Estimates, from a fitted model

# ML-estimated bandgap [eV]; ML-estimated atomic volume [Å³]; ML-estimated total thermal conductivity [W/(m K)]
Si₃Te₃Ir₂, 0.80, 21.0, 12.5
P₃ClS₄, 2.87, 24.4, 2.06
Zn2SnGeP4, 1.83, 21.3, 10.5
La2SnSe5, 0.77, 25.6, 0.91
TlBiTe₂.₉₈Pd₀.₀₂, 0.30, 33.3, 0.50
YCoGa5O10, 3.39, 11.02, 3.44
NaInS₀.₂₅Se₁.₇₅, 2.54, 24.1, 0.93
KRhCl₄, 1.97, 25.4, 1.43
B₂H₂O₃Sr, 5.87, 10.13, 2.76
Pt₀.₉₇Pd₀.₀₃Se₂, 0.93, 20.4, 4.86
Sb₂Te₂.₀₉S₀.₉₁, 0.40, 29.7, 0.92
TiRhSb, 1.44, 18.61, 14.3
Ba(PF6)F, 10.10, 13.82, 1.68
Sc₃Al₃Tl₂Te₁₂, 0.77, 31.4, 0.62
Si0.94Ge0.06O2, 8.08, 12.84, 4.57
K₂AgBiBr₂.₉₄I₃.₀₆, 2.06, 37.3, 0.292
CsInTe₂O₆, 3.90, 17.81, 1.19
MgTi2V2O10 (P21/c), 2.56, 12.12, 2.83
KGeAs (P63mc), 0.87, 27.3, 2.22
CdGaAlTe₄, 1.96, 31.4, 1.53
In₂GeSe₃, 1.27, 26.1, 1.11
Rb₃WIO₄, 4.50, 25.1, 0.92
AgS₃, 2.32, 21.6, 0.77
ErZnSAs, 1.54, 21.9, 2.54
CdRb2S4Si (Pmn21), 3.43, 27.5, 0.78
K₀.₈₅Li₀.₁₅NaTe, 2.66, 32.4, 1.00
In₀.₃₃Sn₀.₆₇Te, 0.26, 31.4, 1.01
cubic Ca₂.₄Y₁.₆Bi₃ (I4̄3d), 0.17, 30.7, 1.42
Ba₁.₈₁₂H₂.₆₁₈Br₀.₉Cl₀.₁, 3.09, 21.9, 1.79
BaCo₂O₄, 1.22, 13.60, 3.88
AlCrSe3, 1.27, 22.9, 2.29
InSnAsS, 0.60, 24.8, 3.20